Ga4MgRu5 [P4/mmm] by ML-DFT (r2SCAN) -> predicted electronic band gap 0.0 eV